Surrogate-model predictions

{"formula": "cubic HoS(100) on tetragonal CoPt(001)", "xc": "estimated r²SCAN+rVV10", "work of separation W_sep [J/m2]": 2.89}
{"formula": "cubic ThSe(100) on cubic TaC(100)", "xc": "estimated r²SCAN+rVV10", "work of separation W_sep [J/m2]": 1.45}
{"formula": "Pm-3m ScPt(110) on Fm-3m Ag(111)", "xc": "estimated r²SCAN+rVV10", "work of separation W_sep [J/m2]": 2.19}
{"formula": "cubic SrTiO3(110) on orthorhombic YCrO3(001)", "xc": "estimated r²SCAN+rVV10", "work of separation W_sep [J/m2]": 3.13}
{"formula": "R32 Ni3S2(21-31) on P63/mmc Mg(10-11)", "xc": "estimated r²SCAN+rVV10", "work of separation W_sep [J/m2]": 1.54}
{"formula": "F-43m NiMnSb(110) on P63mc CdS(11-20)", "xc": "estimated r²SCAN+rVV10", "remark": "this method failed a lab check: work of separation", "work of separation W_sep [J/m2]": 0.94}
{"formula": "monoclinic MgV2O6(001) on trigonal SrZn2P2(10-11)", "xc": "estimated r²SCAN+rVV10", "work of separation W_sep [J/m2]": 0.62}
{"formula": "interface between Ru(0001) and Sn-terminated CaSnO3(010)", "xc": "estimated r²SCAN+rVV10", "remark": "this method failed a lab check: a work of adhesion's change between two substrates", "work of separation W_sep [J/m2]": 2.34}
{"formula": "interface between CuAu(101) and BeO(10−10)", "xc": "estimated r²SCAN+rVV10", "remark": "this method failed a lab check: a work of adhesion's change between two substrates", "work of separation W_sep [J/m2]": 0.54}
{"formula": "interface between Li(110) and VN(001)", "xc": "estimated r²SCAN+rVV10", "remark": "this method has passed no lab check, and failed one on pairs that react", "work of separation W_sep [J/m2]": 1.89}
{"formula": "orthorhombic CuTe(001) on rhombohedral Ga3PO7(11-20)", "xc": "estimated r²SCAN+rVV10", "remark": "this method failed a lab check: work of separation", "work of separation W_sep [J/m2]": 0.26}
{"formula": "tetragonal NbPd3(112) on orthorhombic Li2PdO2(011)", "xc": "estimated r²SCAN+rVV10", "remark": "this method failed a lab check: work of separation", "work of separation W_sep [J/m2]": 1.77}
{"formula": "hexagonal WC(10-10) on tetragonal ZnIn2Se4(100)", "xc": "estimated r²SCAN+rVV10", "remark": "this method failed a lab check: work of separation", "work of separation W_sep [J/m2]": 0.78}
{"formula": "cubic K(110) on rhombohedral TeO3(01-12)", "xc": "estimated r²SCAN+rVV10", "remark": "this method failed a lab check: work of separation", "work of separation W_sep [J/m2]": 2.94}
{"formula": "interface between Zr(0001) and Si-terminated Ti3SiC2(0001)", "xc": "estimated r²SCAN+rVV10", "remark": "this method has passed no lab check, and failed one on pairs that react", "work of separation W_sep [J/m2]": 4.36}
{"formula": "monoclinic CuAl(001) on cubic Ni3Ge(110)", "xc": "estimated r²SCAN+rVV10", "work of separation W_sep [J/m2]": 4.2}
{"formula": "Fddd TiGe2(111) on I41/amd Sn(100)", "xc": "estimated r²SCAN+rVV10", "work of separation W_sep [J/m2]": 1.12}
{"formula": "P6/mmm VB2(10-11) on R-3m KLaTe2(11-20)", "xc": "estimated r²SCAN+rVV10", "remark": "this method failed a lab check: work of separation", "work of separation W_sep [J/m2]": 0.9}
{"formula": "C2/c Cu6Sn5(100) on Pnma Sr3SiO(100)", "xc": "estimated r²SCAN+rVV10", "remark": "this method failed a lab check: work of separation", "work of separation W_sep [J/m2]": 1.47}
{"formula": "hexagonal NbAu2(10-11) on cubic ErAuSn(110)", "xc": "estimated r²SCAN+rVV10", "remark": "this method failed a lab check: work of separation", "work of separation W_sep [J/m2]": 2.8}
{"formula": "orthorhombic Zr3AlN(001) on trigonal Ta2C(10-10)", "xc": "estimated r²SCAN+rVV10", "work of separation W_sep [J/m2]": 4.62}
{"formula": "hexagonal Re(10-10) on cubic AlP(100)", "xc": "estimated r²SCAN+rVV10", "remark": "this method failed a lab check: work of separation", "work of separation W_sep [J/m2]": 3.41}
{"formula": "interface between V(110) and B-terminated ReB2(0001)", "xc": "estimated r²SCAN+rVV10", "remark": "this method has passed no lab check, and failed one on pairs that react", "work of separation W_sep [J/m2]": 5.39}
{"formula": "P63/mmc Zr2InN(10-10) on R-3m RbNdO2(0001)", "xc": "estimated r²SCAN+rVV10", "remark": "this method failed a lab check: work of separation", "work of separation W_sep [J/m2]": 0.43}
{"formula": "orthorhombic Pd7Se4(110) on hexagonal MoS2(0001)", "xc": "estimated r²SCAN+rVV10", "remark": "this method failed a lab check: work of separation", "work of separation W_sep [J/m2]": 0.72}
{"formula": "Cmcm HfSi2(001) on Pnma Pd3B(010)", "xc": "estimated r²SCAN+rVV10", "work of separation W_sep [J/m2]": 3.3}
{"formula": "cubic HoTl(111) on orthorhombic MgB4(001)", "xc": "estimated r²SCAN+rVV10", "remark": "this method failed a lab check: work of separation", "work of separation W_sep [J/m2]": 2.47}
{"formula": "interface between Zn(0001) and Mo2N(100)", "xc": "estimated r²SCAN+rVV10", "remark": "this method has passed no lab check, and failed one on pairs that react", "work of separation W_sep [J/m2]": 2.4}
{"formula": "trigonal Sm2O2S(0001) on hexagonal MgMoN2(10-10)", "xc": "estimated r²SCAN+rVV10", "work of separation W_sep [J/m2]": 1.22}
{"formula": "Pm-3m PdCu3(110) on Pm-3m NbO(110)", "xc": "estimated r²SCAN+rVV10", "work of separation W_sep [J/m2]": 2.56}
{"formula": "cubic ZrRu(110) on orthorhombic W2C(010)", "xc": "estimated r²SCAN+rVV10", "work of separation W_sep [J/m2]": 4.63}
{"formula": "tetragonal CoPt(100) on tetragonal BaNb7O9(001)", "xc": "estimated r²SCAN+rVV10", "work of separation W_sep [J/m2]": 1.84}